Machine-learned estimates follow: all values approximate what the named method would give, and none is a calculation or measurement. Some random noise has been added.

Based on ML-predicted r2SCAN, the segregation energy (negative when the best interface site is more stable than a site inside the semiconductor) for the Mg-on-Si substitution in the interfacial region of Cr$_{3}$Si (A15)/SiGe(001) (remark: an idealized interface) is estimated at -2.38 eV.
The pair binding energy (neutral defects, energy released on pairing) for the Ga-Pt pair (Ga_Zn–Ptᵢ) in zinc-blende ZnTe, according to ML-predicted HSE06, is 0.8 eV.
The value we adopt for the ML-predicted HSE06 association energy (neutral pair from neutral constituents, energy released on pairing) of the Wᵢ-Wᵢ complex in HfZrO₄ (Pc, an ordered alloy) is 0.9 eV.
With exchange and correlation described by ML-predicted r2SCAN+rVV10, the relaxed adhesion energy (work per area to split the interface, minimized over which surface keeps the impurity) for the In(101)/Mo-terminated cubic perovskite-type SrMoO$_{3}$(001) boundary decorated with C at a dose of 7.6e14 cm^-2 (remark: this method has passed no lab check, and failed one on pairs that react) is 0.87 J m⁻².
ML-predicted HSE06 puts the E_bind (neutral defects, isolated defects minus complex) for the scandium-vacancy pair (ScMg–VO) in magnesium monoxide (Fm-3m) at about 0.8 eV.
For a single B atom replacing Si at the interface of Ti$_{3}$Cu$_{4}$ on Si(110) (remark: an idealized interface), ML-predicted r2SCAN gives the segregation energy per dopant atom as about -1.2 eV.
With ML-predicted r2SCAN, the interface segregation energy for an extra vanadium atom between lattice sites at the Zr$_{2}$Cu/Si(001) interface (remark: an idealized interface) is about -1.7 eV.
For interstitial Cu next to interstitial Zr in ZnTe (F-43m), ML-predicted HSE06 gives the pairing energy for neutral pair from neutral constituents (energy cost of separating the pair) as 0.47 eV.
